Machine-learning estimates, not calculations

monoclinic hafnium oxide (space group P21/c), Se substituting for O complexed with Sr substituting for Hf by ML-estimated HSE06 (remark: shallow levels aren't counted) -> (+4/+2) transition level below the conduction band 4.41 eV
beta-gallium oxide, Cl substituting for O complexed with Mo substituting for Ga by ML-HSE06 (remark: shallow levels aren't counted) -> (+4/+3) transition level below the conduction band 3.16 eV
ordered Hf0.5Zr0.5O2 (space group Pc), Cd substituting for Zr complexed with La substituting for Hf, an ordered alloy by ML-HSE06 (remark: shallow levels aren't counted) -> (+2/+1) double donor level below the conduction band 5.32 eV